Surrogate-model predictions

formula  functional  remark  result
C2/m CuAl(001) on Fm-3m CaS(100)  ML-r2SCAN+rVV10  this method failed a lab check: work of separation  interface separation energy 0.9 J/m2
P4/mmm MnPd(110)/C2 BaTi2O5(10-1) interface  ML-r2SCAN+rVV10  this method failed a lab check: work of separation  interface separation energy 1.4 J/m2
Pb(111) in contact with YB2(10−11)  ML-r2SCAN+rVV10  this method has passed no lab check, and failed one on pairs that react  work of interfacial separation per unit area 1.6 J/m2
Pm-3m K3OI(110) on P63mc CdSe(11-20)  ML-r2SCAN+rVV10  -  interface separation energy 0.3 J/m2
P4/nmm InBi(001)/Pmn21 AgCd2GaS4(100) interface  ML-r2SCAN+rVV10  this method failed a lab check: work of separation  interface separation energy 0.5 J/m2
Fm-3m Au(100)/I4/mmm HfH2(101) interface  ML-r2SCAN+rVV10  -  interface separation energy 2.9 J/m2
Fm-3m Na2O(111)/R-3m SrCN2(11-20) interface  ML-r2SCAN+rVV10  -  interface separation energy 0.5 J/m2
P2/c NiWO4(120)/Ibam Na3AgO2(001) interface  ML-r2SCAN+rVV10  -  interface separation energy 0.9 J/m2
Fm-3m NbN(100)/R-3m La2GeI2(0001) interface  ML-r2SCAN+rVV10  this method failed a lab check: work of separation  interface separation energy 0.5 J/m2
R-3c Fe2O3(01-12)/R-3c RhF3(01-12) interface  ML-r2SCAN+rVV10  -  interface separation energy 1.7 J/m2
RuAl(110) in contact with YAlO3(010)  ML-r2SCAN+rVV10  this method failed a lab check: a work of adhesion's change between two substrates  work of interfacial separation per unit area 2.4 J/m2
P4/mmm NbRu(111)/R-3m NaTmS2(0001) interface  ML-r2SCAN+rVV10  this method failed a lab check: work of separation  interface separation energy 1.6 J/m2
I-42d SiO2(001)/Fm-3m PbS(100) interface  ML-r2SCAN+rVV10  -  interface separation energy 1.3 J/m2
R-3c LaAlO3(10-11)/P-3m1 La2O2S(0001) interface  ML-r2SCAN+rVV10  -  interface separation energy 1 J/m2
Pnnm PtGe2(010)/Pnma CaH2(001) interface  ML-r2SCAN+rVV10  this method failed a lab check: work of separation  interface separation energy 1.1 J/m2
P63/mmc Ta2GaC(0001)/F-43m ZnSe(110) interface  ML-r2SCAN+rVV10  this method failed a lab check: work of separation  interface separation energy 2.4 J/m2
Pnma NiSi(001)/P6/mmm HfB2(0001) interface  ML-r2SCAN+rVV10  -  interface separation energy 4.6 J/m2
C2/m AlNbO4(001)/Cm ScAl3N4(010) [wurtzite (11-20)] interface  ML-r2SCAN+rVV10  -  interface separation energy 1.3 J/m2
I4/mcm CuAl2(110)/C2/m As2Te3(001) interface  ML-r2SCAN+rVV10  this method failed a lab check: work of separation  interface separation energy 0.9 J/m2
P63/mmc Ti3Al(0001)/P-3m1 SrMg2N2(0001) interface  ML-r2SCAN+rVV10  this method failed a lab check: work of separation  interface separation energy 2 J/m2
R-3m B13C2(0001)/P6/mmm LaGa2(0001) interface  ML-r2SCAN+rVV10  -  interface separation energy 3 J/m2
P63/mmc Ru(10-10)/Fm-3m Ir(100) interface  ML-r2SCAN+rVV10  -  interface separation energy 6.3 J/m2
P63/mmc Tm(0001)/Fm-3m NbN(100) interface  ML-r2SCAN+rVV10  -  interface separation energy 3 J/m2
Pm-3m HoRh(100)/R-3 Mo3Te4(10-11) interface  ML-r2SCAN+rVV10  -  interface separation energy 2.4 J/m2